Compound, Space group, Theory, dip reflectance [%]
Sc-Mg-In compound Sc3Mg2In4, C2/m, ML-r²SCAN, 47.9